Within ML-r2SCAN+rVV10, Ge19Sb35Te46 glass (at.%) (remark: a learned potential made the glass) is found to have an elastic modulus of 25.0 GPa.
Within ML-r2SCAN, glassy Fe63Nb12P25 (at.%) (remark: a learned potential made the glass; the modulus is about 15% above a fully relaxed glass's) is found to have an elastic modulus of 152 GPa.